These calculated values have been blurred a little, so none is exact.

Note on a defect pair of a B dopant on a Si site and a B dopant on a C site in 3C-SiC: lowest total energy found for defects 3.61 Å apart minus that of the nearest pair in the -2 charge state with approximate r²SCAN is about 0.00 eV.
Here the electron SBH shift for the Ga_Si defect with 2 Ti and 4 Si in its coordination shell at site 6 in plane 2 of the Si/a-Ti0.50Si0.50 junction (wide sample 3) is given by approximate HSE06 (VASP, unrelaxed) as 0.08 eV.
Method: approximate dielectric-dependent hybrid with spin–orbit coupling; property: valence band discontinuity ΔEv (positive if higher in SrTiO3); structure: SrTiO3/KTa0.5Nb0.5O3 on SrTiO3(001); value: 0.6 eV.
Using approximate r²SCAN, we find that the migration barrier ΔEm in all three dimensions (upper limit) for migration of the W interstitial in hexagonal La2O3 (P-3m1, no. 164, net charge +6) is about 2.79 eV.
As for the Σ5(210) boundary of copper with its most spacious atomic site left vacant in a cell enlarged by a factor of 2, the grain boundary segregation energy per defect with approximate LDA (VASP, on a learned potential's structure) comes out at about 0.40 eV.
If approximate r²SCAN is used for migration of the Mg interstitial in rutile GeO2 (P4_2/mnm, no. 136, doubly positive), the resulting energy barrier for migration along [0 0 1] is about 0.4 eV.
Here the energy difference ΔE for Ge-site substitution in bulk-like Ge, measured from the main interface site for substitutional In on Ge or Si sites at the Ge/Si(001) interface (1.69×10¹⁴ per cm²) is given by approximate r²SCAN as -0.14 eV.
Approximate r2SCAN with HSE06 band edges | NiSi2 on AlGaN2(000-1) (remark: this method failed its lab check) | n-type Schottky barrier | 1.24 eV
The approximate HSE transition level (2−/0) below Ec for Si on Hf's site next to interstitial O in HfO2 (Pca21) is about 3.5 eV.
The binding energy (B_Si^× + P_Si^• ⇌ (B_Si–P_Si)^•, positive = bound) for B on Si's site next to P on Si's site in Si2N2O (Cmc21), according to approximate r²SCAN, is about 0.0 eV.
The predicted valence band discontinuity ΔEv (positive if higher in KTaO3) for the junction between KTaO3 and K0.5Na0.5Ta0.75Nb0.25O3 grown on SrTiO3(001), using approximate dielectric-dependent hybrid with spin–orbit coupling, is about 0.03 eV.
As for a defect pair of a Sr dopant on a Hf site and a N dopant on an O site in o-HfO2 (Pca2_1, no. 29), the binding energy (neutral defects, positive = bound) with approximate HSE comes out at about 2.20 eV.
Using approximate r²SCAN, we find that the energy of the highest saddle point for an impurity jump for V_Hf-mediated Sc_Hf diffusion in monoclinic HfO2 (P2_1/c, no. 14, net charge -5) (remark: The guest and the vacancy have formal charges of one sign, so they may repel, and be kept together only by the definition) is 2.57 eV.
For the energy of the highest saddle point for an impurity jump for V_O-mediated N_O diffusion in θ-Al2O3 (C2/m, no. 12, singly positive), the approximate HSE value is about 2.5 eV.
